Estimates, from a fitted model

Columns: ML-estimated melting point [K]; ML-estimated Debye temperature [K]
In2CuTe3I | 1000, 160
AgSb | 690, 160
Os3Nb5 | 2600, 370
PI3O | 430, 120
Ni5Ti | 1600, 440
RhFeF6 | 980, 350
Ag3Cu4In8Ce2 | 1100, 220
In9Ru8Sr26 | 990, 190
AgAs0.2Sb0.8S2 | 770, 170
Zr2LaF11 | 1100, 350
CsGeNSe | 920, 160
Ti0.7Mn2.3 | 1500, 440
ZrTe2O6 | 1300, 260
YbK3Cl6 | 1000, 200
Cs2H5F7 | 330, 180
ZnH3Br5 | 300, 130
IBr3 [No. 2] | 350, 110
CeRb8S6 | 1200, 170
Au8Ca9 | 1200, 180
NiRh2Sb | 1600, 300
ScSeI | 1500, 190
In3Tl3Ho2S9 | 1300, 200
Lu5Se3 [No. 140] | 2100, 210
GdTl2.75Ga0.25 | 1200, 140
Ba0.64Cd0.36F2 | 1400, 280
Na3Ga2 | 700, 250
CeBa | 1000, 120
KTb2ErTi2S9 | 1500, 280
CoAsO4 | 1100, 410
Nd2Fe2Se5 | 1500, 230
ErRbK2O3 | 1300, 270
In6Co3CuIr2S16 | 1300, 280